Estimated by a model fitted to DFT

Task: estimate the surrogate r2SCAN+rVV10 result for BaMoO3(100) on KErS2(0001) (remark: this method failed a lab check: work of separation).
Answer: work of separation 0.53 J m-2

Task: estimate the surrogate r2SCAN+rVV10 result for P41212 Ti5Si4(001) on F-43m BP(110) (remark: this method failed a lab check: work of separation).
Answer: work of separation 2.36 J m-2

Q: What does surrogate r2SCAN+rVV10 give for GaP(111)A on RbErO2(10-14)?
A: The work of separation is 0.97 J m-2.

Q: What does surrogate r2SCAN+rVV10 give for Ca3PN(110) on ZrOS(110)?
A: The work of separation is 1.3 J m-2.

Q: What does surrogate r2SCAN+rVV10 give for CaCO3(10-14) on LaBO3(100)?
A: The work of separation is 1.24 J m-2.

Q: What does surrogate r2SCAN+rVV10 give for hexagonal Co(0001) on ScPd3(100)?
A: The work of separation is 3.6 J m-2.

Task: estimate the surrogate r2SCAN+rVV10 result for Cr2AlC(10-10) on NiAl(110).
Answer: work of separation 2.4 J m-2

Q: What does surrogate r2SCAN+rVV10 give for Nb2B3(010) on BAsO4(100) (remark: this method failed a lab check: work of separation)?
A: The work of separation is 2.91 J m-2.

Task: estimate the surrogate r2SCAN+rVV10 result for P63/mmc NiSb(10-11) on Fm-3m Li2O(111) (remark: this method failed a lab check: work of separation).
Answer: work of separation 0.91 J m-2

Task: estimate the surrogate r2SCAN+rVV10 result for NbRu(101) on LuPO4(100) (remark: this method failed a lab check: work of separation).
Answer: work of separation 1.16 J m-2

Task: estimate the surrogate r2SCAN+rVV10 result for P63/mmc Ru(10-10) on P63/mcm Hf5Si3(10-11).
Answer: work of separation 4.87 J m-2

Task: estimate the surrogate r2SCAN+rVV10 result for Pd2Si(0001) on LaGa2(0001).
Answer: work of separation 2.68 J m-2

Task: estimate the surrogate r2SCAN+rVV10 result for Ag3Sn(100) on SrMg2N2(0001) (remark: this method failed a lab check: work of separation).
Answer: work of separation 1.01 J m-2

Q: What does surrogate r2SCAN+rVV10 give for PbSe(100) on KLaS2(0001)?
A: The work of separation is 0.22 J m-2.

Task: estimate the surrogate r2SCAN+rVV10 result for Li(100) on FePt(101).
Answer: work of separation 2.62 J m-2

Task: estimate the surrogate r2SCAN+rVV10 result for RuO2(110) on Li2Te(110) (remark: this method failed a lab check: work of separation).
Answer: work of separation 1.51 J m-2

Task: estimate the surrogate r2SCAN+rVV10 result for Fd-3m Fe3O4(100) on Fm-3m LiBr(100) (remark: this method failed a lab check: work of separation).
Answer: work of separation 0.6 J m-2

Task: estimate the surrogate r2SCAN+rVV10 result for Fm-3m ThN(100) on I41/a BaMoO4(001) (remark: this method failed a lab check: work of separation).
Answer: work of separation 1.5 J m-2

Q: What does surrogate r2SCAN+rVV10 give for a Li(110)/Ta-terminated TaN(10−11) (tungsten carbide type) stack (remark: this method has passed no lab check, and failed one on pairs that react)?
A: The work of separation is 2.13 J m-2.

Task: estimate the surrogate r2SCAN+rVV10 result for bcc W(100) on TeO3(01-12) (remark: this method failed a lab check: work of separation).
Answer: work of separation 6.95 J m-2

Task: estimate the surrogate r2SCAN+rVV10 result for K2PdCl4(100) on Ba2ZnBi2(011).
Answer: work of separation 0.49 J m-2

Task: estimate the surrogate r2SCAN+rVV10 result for HfH2(101) on SrTiN2(001) (remark: this method failed a lab check: work of separation).
Answer: work of separation 0.88 J m-2

Task: estimate the surrogate r2SCAN+rVV10 result for SrPd2(111) on FeAl3Si2(110).
Answer: work of separation 2.23 J m-2

Q: What does surrogate r2SCAN+rVV10 give for YPd3(110) on HfB12(110)?
A: The work of separation is 4.1 J m-2.

Task: estimate the surrogate r2SCAN+rVV10 result for P63/mmc Pm(0001) on Cmcm V2B3(111).
Answer: work of separation 3.3 J m-2

Task: estimate the surrogate r2SCAN+rVV10 result for LaCd(110) on MnPt(001).
Answer: work of separation 2.81 J m-2

Q: What does surrogate r2SCAN+rVV10 give for P63/mmc V2AlC(0001) on Pnma Ir2Si(010)?
A: The work of separation is 5.79 J m-2.

Task: estimate the surrogate r2SCAN+rVV10 result for LuRh2(111) on BeO(0001)A (remark: this method failed a lab check: work of separation).
Answer: work of separation 3.19 J m-2

Task: estimate the surrogate r2SCAN+rVV10 result for CoGe2(110) on Mg(10-11).
Answer: work of separation 2.22 J m-2

Q: What does surrogate r2SCAN+rVV10 give for a Pb(001)/TiO2(001) (brookite type) stack (remark: this method failed a lab check: a work of adhesion's change between two substrates)?
A: The work of separation is 0.44 J m-2.

Task: estimate the surrogate r2SCAN+rVV10 result for Fm-3m BaF2(110) on Pna21 ZnCl2(100).
Answer: work of separation 0.58 J m-2

Q: What does surrogate r2SCAN+rVV10 give for ScSe(100) on MoSi2(110)?
A: The work of separation is 1.95 J m-2.